Learned estimates of DFT results.

Lu4 O12 Sn3 (P-1), (1 0 -2) surface by ML-r²SCAN -> surface energy σ 1.22 J m-2
O8 Sr1 Ti1 V2 (Pc) by ML-r²SCAN -> ΔHf -2.94 eV atom⁻¹